Sc2Tl2SbF13 (C2/c), at 300 K
functional: ML-r²SCAN
thermal diffusivity of the lattice: 0.310 mm²/s

MgBeSi2N4 (I-4), at 300 K
functional: ML-r²SCAN
thermal diffusivity of the lattice: 27.6 mm²/s